According to ML-r2SCAN+rVV10 with HSE06 band edges, P3121 BaZnO2(01-12) on Pm-3m SrTiO3(100) has a valence band discontinuity ΔEv (positive if higher in BaZnO2) of 0.17 eV.

At the ML-r2SCAN+rVV10 with HSE06 band edges level, the YF3(111) [Pnma]/Bi2GeO5(100) [Cmc21] heterojunction shows a valence band discontinuity ΔEv (positive if higher in YF3) of -2.70 eV.

At the ML-r2SCAN+rVV10 with HSE06 band edges level, Cmc21 Ge2ON2(110) on Fm-3m SrSe(100) shows a valence band discontinuity ΔEv (positive if higher in Ge2ON2) of -1.43 eV.

At the ML-r2SCAN+rVV10 with HSE06 band edges level, the CdTe(110) [F-43m]/Na2S(110) [Fm-3m] heterojunction shows a valence band discontinuity ΔEv (positive if higher in CdTe) of 1.35 eV.

According to ML-r2SCAN+rVV10 with HSE06 band edges, the PbS(110) [Fm-3m]/SrO(100) [Fm-3m] heterojunction has a valence band discontinuity ΔEv (positive if higher in PbS) of 1.69 eV.

According to ML-r2SCAN+rVV10 with HSE06 band edges, the Mg2Ge(110) [Fm-3m]/KO(110) [Cmce] heterojunction has a valence band discontinuity ΔEv (positive if higher in Mg2Ge) of 2.79 eV.

At the ML-r2SCAN+rVV10 with HSE06 band edges level, the HfS3(001) [P21/m]/Ge3N4(10-10) [P31c] heterojunction shows a valence band discontinuity ΔEv (positive if higher in HfS3) of -0.76 eV.

According to ML-r2SCAN+rVV10 with HSE06 band edges, the Bi2Se3(0001) [R-3m]/BaSnO3(110) [Pm-3m] heterojunction has a valence band discontinuity ΔEv (positive if higher in Bi2Se3) of 1.72 eV.